Predictions of a model fitted to DFT for possibly hypothetical materials:

With ML-r2SCAN, we obtain for a stack with a mixed oxide of holmium (50%) and indium (50%) between amorphous SiO2 and amorphous HfO2 (remark: a learned potential made the glass; this method failed a lab check; the HfO2 is largely crystalline) a threshold voltage shift of -0.225 V.

Calculations on a stack with a mixed oxide of terbium (75%) and zirconium (25%) between amorphous SiO2 and amorphous HfO2 with ML-r2SCAN (remark: a learned potential made the glass; this method failed a lab check; the HfO2 is largely crystalline) yield a threshold voltage shift of -0.332 V.